ML estimates for materials that may not exist (not first-principles results):

Cu3O6Ru2V (C2/m) was studied in ML-HSE06, where its predicted energy band gap equals 1.19 eV.

Within ML-r2SCAN+rVV10, amorphous Cu90Al10 oxide (remark: a learned potential made the glass) is found to have a density of 5.38 g/cm^3.

Within ML-r2SCAN with HSE06 band edges, V_Cu in Al2AuCuO4 (P-6m2) (remark: further charges may be stable) is found to have an acceptor ionization energy (0/-) of 0.00 eV.

Within an ML model of a dielectric-dependent hybrid + SOC, the junction between K0.5Na0.5Nb0.75Sb0.25O3 and BiGaO3, (001) orientation, at the in-plane lattice constant of KTaO3 (remark: this method failed a lab check) is found to have a conduction band offset (BiGaO3 relative to K0.5Na0.5Nb0.75Sb0.25O3) of 0.80 eV.